# Estimates from a network trained on simulations (not first-principles results)

| formula | symmetry | method | cohesion energy [eV atom⁻¹] |
|---|---|---|---|
| intermetallic TmLa2Sn6 | Cmmm, #65 | ML-r2SCAN | 4.21 |
| FrLaCdS3 (francium lanthanum cadmium sulfide) | Cmcm, #63 | ML-r2SCAN+rVV10 | 4.31 |